Estimates, from a fitted model

# ML-estimated band gap energy [electronvolts]; ML-estimated average atomic volume [Å³]; ML-estimated total thermal conductivity [W/(m K)]; ML-estimated shear modulus [GPa]; ML-estimated bulk modulus B [GPa]
Yb2CaTe2S2O14 | 3.57 14.13 2.3 32 53
CuGa0.06In0.94Se2 | 1.04 24.1 4.1 22 57
Zr2V2SeS11 | 1.16 20.7 2.1 21 35.2
InP0.23Sb0.77 | 0.26 31.9 4.5 24 52
CaMg2P2 | 2.15 21.7 6.7 43 58
CuAl0.77Ga0.23O2 | 3.16 10.45 5.5 80 189
Ga0.95Al0.05Ta4Se8 | 0.12 21.5 1.4 37 89
C12H15TeSe2 | 2.41 11.41 2.7 5.2 9.9
Hg2GeSnN4 | 0.92 14.64 6.2 55 134
Rb4NCl | 1.24 35.2 0.78 6.4 15.4
Hf2.25Ti0.75N4 | 1.37 10.84 3.9 150 238
RbSnBr3 | 2.20 36.4 0.43 7.8 16.0
Na1.99Cs0.01B3PO8 | 7.12 10.68 2.6 37 60
Sm2MnO6 | 1.55 12.76 2.5 49 132
Ca3.76Sr0.24GdB3O10 | 6.05 12.57 2.1 45 108
Li0.34Rb0.66AsSe2 | 1.67 28.7 0.76 9 17.1